The numbers that follow are not calculations or measurements: all are machine-learned estimates of what the specified method would give. Some random noise has been added.

The ML-estimated HSE06 number for the defect-pair binding energy of substitutional B on the Te site directly beside the Mg-on-Te substitution in MoTe2 monolayer (remark: all defects neutral) is 1.3 eV.
If you need the pairing energy (positive = bound) for neutral pair from neutral constituents for C on S's site next to In on Zn's site in zinc-blende ZnS (F-43m), ML-estimated HSE06 gives about 4.0 eV.
For reference, the ML-estimated HSE06 Eb (neutral defects, positive if bound) for Si on As's site next to interstitial Hf in cubic BAs (F-43m) is about 2.4 eV.
For Cu on Sc's site next to interstitial S in cubic Sc2O3 (Ia-3), the binding energy (positive if they attract) (between neutral defects) at the ML-estimated HSE06 level of theory is 2.9 eV.
What does ML-estimated HSE06 give for the pairing energy (neutral defects, isolated defects minus complex) of the complex formed by a boron dopant on a tungsten site and a rhenium dopant on a tungsten site in 2H-WSe$_{2}$? 0.5 eV.
If ML-estimated HSE06 is used for the vacancy-Sc pair (V_N–Scᵢ) in sinoite (Si₂N₂O), the resulting binding energy (positive if they attract) (between neutral defects) is about 3.49 eV.
Question: For Br on O's site next to interstitial F in bixbyite In2O3 (Ia-3), what is the pair binding energy for neutral pair from neutral constituents (energy released on pairing) in ML-estimated HSE06? Answer: about 1.63 eV.
For the binding energy (positive if they attract) (between neutral defects) of Sb_O-Re_Zn in InGaZnO4 (IGZO) (P2/m, ordered mixed crystal), ML-estimated HSE06 yields 1.9 eV.
Applied to Hf on Al's site next to interstitial C in α-Al2O3 (R-3c), ML-estimated HSE06 gives the complex binding energy for neutral defects (positive means attraction) as 4.6 eV.
For the complex binding energy (isolated defects minus complex) for neutral pair from neutral constituents of Au on Al's site next to interstitial vanadium in α-Al2O3 (R-3c), ML-estimated HSE06 yields 6.79 eV.
Property: pairing energy for neutral defects (positive if bound); system: Cr(i)-Ag(i) in zinc-blende ZnSe; ML-estimated HSE06 value: 0.7 eV.
The table lists the ML-estimated HSE06 complex binding energy for neutral pair from neutral constituents (positive = bound) for the Oᵢ–Bᵢ pair in cubic yttrium oxide as about 6.2 eV.
